compound & symmetry & theory & result \\
\hline
CeRuO₃ & Ibca & ML-r2SCAN+U & energy separation to the next conduction band of the same spin 0.01 eV \\
Cs3Sb2At9 & P-3m1 & ML-r²SCAN & r²SCAN energy gap without spin-orbit interaction 1.19 eV \\